## melt-quenched amorphous Si0.76Mg0.24O0.704N0.704
ML-DFT-r2SCAN results
remark: a learned potential made the glass
static dielectric constant: 7.9

## melt-quenched amorphous Mg0.4Al0.38Y0.22O0.898N0.268
ML-DFT-r2SCAN results
remark: a learned potential made the glass
static dielectric constant: 12.3